{"formula": "tetragonal Li5AgSb2", "sg": "P-4m2, No. 115", "xc": "ML-r2SCAN", "electron band mass [m0]": 0.4}
{"formula": "Ag2CoI4", "sg": "I-42m", "xc": "ML-r2SCAN+U+rVV10", "electron band mass [m0]": 11}